Output of a DFT surrogate for materials that may not exist (not first-principles results):

We ran ML-HSE06 on cubic Ga2S3 (space group #225) and found that its high-frequency dielectric constant is 7.44.

We ran ML-r2SCAN on amorphous SiO2/HfO2 with an oxide layer of 50% Eu and 50% Yb (remark: a learned potential made the glass; this method failed a lab check; the HfO2 is largely crystalline) and found that its threshold voltage shift is -0.343 V.

When triclinic Ba2LaSc2Te3S4 (space group #2) is calculated with ML-r2SCAN+rVV10, the elastic shear modulus is 19.0 GPa.

When a neutral vacant oxygen site in orthorhombic K2Th2O5 (space group #52) (O-rich) is calculated with ML-HSE06, the formation energy is 6.37 eV.

We ran ML-r2SCAN+rVV10 on Se20H20NaF6Te4P (space group I-4) and found that its CBM effective mass is 1.51 m₀.

We ran an ML model of the study of adsorption in HSE06+D4 (starting from r2SCAN+rVV10's structures) on the orthorhombic TbAuIn2 (010) surface (space group #63) and found that its adsorption energy of hydrogen from HSE06 with the D4 dispersion correction is -0.04 eV.

When RbBaCl3 (space group R3c) is calculated with ML-r2SCAN, the ion-clamped dielectric constant (r²SCAN) is 2.38.

When a rhombohedral KYS2(0001)/monoclinic Lu2Si2O7(110) junction is calculated with ML-r2SCAN+rVV10 (remark: this method failed a lab check), the work of separation (WoS) is 0.36 J/m².

When Cd on Be's site in Tl2Cd27Be6S35 (space group P1) (in the growth that favours it most) is calculated with ML-r2SCAN with HSE06 band edges (remark: further charges may be stable), the defect formation energy with E_F halfway between the VBM and CBM is -0.05 eV.

When the rhombohedral Cs2HfTe3O12 (01-12) surface (space group #166) is calculated with ML-r2SCAN, the surface energy is 1.11 J/m².

We ran ML-r2SCAN, from the Fermi surface on tetragonal Y4ScAu5 (space group #123) and found that its average plasma frequency is 5.09 eV.

When amorphous SnO2–Ga2O3–ZnO (59.8 mol% SnO2, 22 mol% Ga2O3, 18.3 mol% ZnO) is calculated with ML-r2SCAN (remark: a learned potential made the glass), the total dielectric constant (electronic + ionic) is 13.7.